Ca28PuAs14NO12 in C2/c
functional: ML-r2SCAN+rVV10
elastic constant (C12): 38 GPa

rubidium vanadium antimonide RbV3Sb5 in P6/mmm
functional: ML-r2SCAN+rVV10
elastic constant (C12): 26 GPa